Surrogate-model predictions.

[ML-r2SCAN shifted to the HSE06 gap] Rb6Mo2O9 (Fm-3m, #225): energy at which direct absorption first reaches 10 per micrometre = 5.40 eV
[ML-r2SCAN+rVV10 shifted to the HSE06 gap] Rb5ClBr4 (I4/mmm): energy at which direct absorption first reaches 10 per micrometre = 6.47 eV
[ML-r2SCAN shifted to the HSE06 gap] Tb2ZnS4 (Pnma, #62): energy at which direct absorption first reaches 10 per micrometre = 4.11 eV
[ML-r2SCAN shifted to the HSE06 gap] Zn3Ga2(WO3)6 (P21/c, #14): energy at which direct absorption first reaches 10 per micrometre = 2.69 eV
[ML-r2SCAN+U shifted to the HSE06 gap] K2LiLaCl6 (P63/mmc): energy at which direct absorption first reaches 10 per micrometre = 6.64 eV
[ML-r2SCAN shifted to the HSE06 gap] LiPtRhS4 (Imma): energy at which direct absorption first reaches 10 per micrometre = 2.44 eV
[ML-r2SCAN shifted to the HSE06 gap] MnPbTi2O6 (Amm2): energy at which direct absorption first reaches 10 per micrometre = 3.96 eV
[ML-r2SCAN shifted to the HSE06 gap] Sr2GaInS5 (Cmc21, #36): energy at which direct absorption first reaches 10 per micrometre = 3.82 eV
[ML-r2SCAN shifted to the HSE06 gap] Dy4Si2O7S3 (I41/amd, #141): energy at which direct absorption first reaches 10 per micrometre = 4.47 eV
[ML-r2SCAN shifted to the HSE06 gap] TaCr2Si6 (C222, #21): energy at which direct absorption first reaches 10 per micrometre = 1.48 eV
[ML-r2SCAN+rVV10 shifted to the HSE06 gap] Cs5Se2Br2 (Cmce, #64): energy at which direct absorption first reaches 10 per micrometre = 3.64 eV
[ML-r2SCAN shifted to the HSE06 gap] Ho2WTe3O12 (P4/mbm): energy at which direct absorption first reaches 10 per micrometre = 4.73 eV
[ML-r2SCAN+rVV10 shifted to the HSE06 gap] Sr3Si2P4 (C2/c, #15): energy at which direct absorption first reaches 10 per micrometre = 2.51 eV
[ML-r2SCAN+U shifted to the HSE06 gap] CaNi2O3 (P-3m1, #164): energy at which direct absorption first reaches 10 per micrometre = 4.92 eV
[ML-r2SCAN+rVV10 shifted to the HSE06 gap] Ba5MgSe6 (C2/m, #12): energy at which direct absorption first reaches 10 per micrometre = 3.37 eV
[ML-r2SCAN shifted to the HSE06 gap] BaTiOF4 (P21, #4): energy at which direct absorption first reaches 10 per micrometre = 5.82 eV
[ML-r2SCAN+rVV10 shifted to the HSE06 gap] SrGdCuTe2S (Cmcm, #63): energy at which direct absorption first reaches 10 per micrometre = 2.70 eV
[ML-r2SCAN shifted to the HSE06 gap] YAuF6 (P-6, #174): energy at which direct absorption first reaches 10 per micrometre = 5.44 eV
[ML-r2SCAN shifted to the HSE06 gap] Zn7Fe22O40 (Cm, #8): energy at which direct absorption first reaches 10 per micrometre = 3.56 eV
[ML-r2SCAN shifted to the HSE06 gap] Ca2ThH8 (Immm, #71): energy at which direct absorption first reaches 10 per micrometre = 3.67 eV
[ML-r2SCAN+rVV10 shifted to the HSE06 gap] Cs2ZnSiTe4 (I-42m, #121): energy at which direct absorption first reaches 10 per micrometre = 2.98 eV
[ML-r2SCAN+U+rVV10 shifted to the HSE06 gap] PtInF3 (P-1, #2): energy at which direct absorption first reaches 10 per micrometre = 2.39 eV
[ML-r2SCAN shifted to the HSE06 gap] SrZn3Ni2Ir6S16 (P63, #173): energy at which direct absorption first reaches 10 per micrometre = 1.79 eV
[ML-r2SCAN shifted to the HSE06 gap] KSrErF6 (P312, #149): energy at which direct absorption first reaches 10 per micrometre = 9.76 eV